Surrogate-model predictions

ML-predicted DFT-HSE06 run on beta-Ga2O3 (space group C2/m), vacancy of O next to interstitial N (remark: shallow levels aren't counted) finished: transition level above valence band (+1/-1) = 3.59 eV